Machine-learning estimates, not calculations

Within surrogate HSE06, an extra, interstitial Be atom next to a N atom at an interstitial site in wurtzite GaN (remark: shallow levels aren't counted) is found to have a transition level above valence band (+3/+2) of 0.14 eV.
Within surrogate HSE06, the Ta_Ga-Zn_Ga complex in β-Ga2O3 (remark: shallow levels aren't counted) is found to have an energy of the +1/0 transition above the valence band top of 3.79 eV.
Within ML-HSE06, a nearest-neighbor pair of a Ta_Mo substitution and As at a Mo site in bulk 2H-MoS2 (remark: shallow levels aren't counted) is found to have a 0/-1 ionization level above the VBM of 0.39 eV.
Within estimated HSE06, Ca on the Si sublattice directly beside the N_i defect in α-quartz SiO2 (P3221) (remark: shallow levels aren't counted) is found to have a location of ε(+1/0) above the valence band edge of 1.86 eV.
Within ML-estimated HSE06, a single Li interstitial in the first coordination shell of substitutional N on the Si site in 4H-SiC (remark: shallow levels aren't counted) is found to have a +2/+1 thermodynamic level (from VBM) of 1.1 eV.
Within ML-estimated HSE, a pair made of an interstitial vanadium atom and substitutional Li on the Hf site in baddeleyite-type HfO<sub>2</sub> (remark: shallow levels aren't counted) is found to have a trap level E<sub>t</sub> − E<sub>v</sub> (2+/0) of 1.04 eV.
Within surrogate HSE06, a complex of one As atom in place of a host N atom and the Mn_Al substitutional defect at nearest-neighbour separation in wurtzite AlN (P63mc) (remark: shallow levels aren't counted) is found to have a 0/-1 level relative to the VBM of 3.01 eV.
Within estimated HSE06, an Ag atom occupying an Y site paired with Hf at an Y site in cubic Y2O3 (remark: shallow levels aren't counted) is found to have a thermodynamic charge transition level (0/-1) from the valence band of 1.57 eV.
Within ML-estimated HSE06, the nearest-neighbour pair of the Sr-on-Al substitution and the N-on-O substitution in α-Al2O3 (remark: shallow levels aren't counted) is found to have a thermodynamic charge transition level (+2/0) from the valence band of 1.9 eV.
The In_La substitutional defect adjacent to Na at a site normally held by Al in rhombohedral LaAlO3 was studied in estimated HSE06 (remark: shallow levels aren't counted), where its position of the +1/0 level above the VBM equals 0.45 eV.
Arsenic substituting for gallium paired with a Ti_Zn substitution in InGaZnO4 (P2/m) (an ordered alloy) was studied in ML-predicted HSE06 (remark: shallow levels aren't counted), where its thermodynamic charge transition level (+4/+2) from the valence band equals 2.07 eV.
Within estimated HSE06, B on Ga's site next to Mo on Ga's site in zinc-blende GaAs (remark: shallow levels aren't counted) is found to have a thermodynamic +1/0 level above the valence band of 0.74 eV.